Machine-learning estimates, not calculations

## monoclinic HfO2, La_Hf-Co_i pair
surrogate HSE06 results
remark: shallow levels aren't counted
+3/+2 thermodynamic level (from VBM): 0.16 eV